Output of a DFT surrogate for real and hypothetical materials

- Al0.125Ga0.875P0.375Sb0.625/ZnTe0.375Se0.625 heterojunction on In0.25Al0.75As(001): ML-HSE06+SOC estimated Eg(ZnSe0.625Te0.375) 1.9 eV
- In0.25Al0.75As0.3125P0.6875/AlAs on InP(001): ML-HSE06+SOC estimated Eg(AlAs) 1.7 eV
- In0.3125Ga0.6875As0.75Sb0.25/Ga0.0625In0.9375As heterojunction on InP(001): ML-HSE06+SOC estimated Eg(In0.9375Ga0.0625As) 0.34 eV
- In0.1875Ga0.8125As0.5625P0.4375/In0.125Al0.875As0.125P0.875 heterojunction on Al0.625Ga0.375As(001): ML-HSE06+SOC estimated Eg(In0.125Al0.875As0.125P0.875) 1.9 eV
- Ge/Ge0.875Si0.125 heterojunction on Si0.5Ge0.5(001): ML-HSE06+SOC estimated Eg(Si0.125Ge0.875) 0.8 eV
- In0.75Ga0.25As0.8125Sb0.1875/Al0.25Ga0.75As on AlAs0.375Sb0.625(001): ML-HSE06+SOC estimated Eg(Al0.25Ga0.75As) 0.7 eV
- Ga0.6875In0.3125As/Al0.8125Ga0.1875As0.625Sb0.375 heterojunction on AlP0.5Sb0.5(110): ML-HSE06+SOC estimated Eg(Al0.8125Ga0.1875As0.625Sb0.375) 1.5 eV
- In0.8125Ga0.1875As/In0.125Al0.8125Ga0.0625As0.5Sb0.5 on InP(001): ML-HSE06+SOC estimated Eg(In0.125Al0.8125Ga0.0625As0.5Sb0.5) 1.5 eV
- Ga0.4375In0.5625As/Zn0.625Mg0.375Se0.75Te0.25 heterojunction on InP(001): ML-HSE06+SOC estimated Eg(Zn0.625Mg0.375Se0.75Te0.25) 2.2 eV
- In0.1875Al0.5Ga0.3125As0.4375Sb0.5625/Ga0.25In0.75As heterojunction on In0.875Ga0.125P(001): ML-HSE06+SOC estimated Eg(In0.75Ga0.25As) 0.46 eV
- Zn0.6875Mg0.3125Se/Ge0.875Sn0.125 on Si0.25Sn0.75(001): ML-HSE06+SOC estimated Eg(Ge0.875Sn0.125) 0.09 eV
- In0.9375Al0.0625P/In0.6875Al0.3125As0.625P0.375 on ZnS(001): ML-HSE06+SOC estimated Eg(In0.6875Al0.3125As0.625P0.375) 1.1 eV